Estimated by a model fitted to DFT

[ML-HSE06] theta-Al2O3, niobium on the aluminum site next to tin on the aluminum site: Fermi-level-dependent binding energy at the valence band's top = -0.9 eV
[estimated HSE06] hafnon (HfSiO4), Al at a site normally held by Si and Re substituting for Si on neighbouring sites (remark: shallow levels aren't counted): thermodynamic -2/-3 level above the valence band = 6.72 eV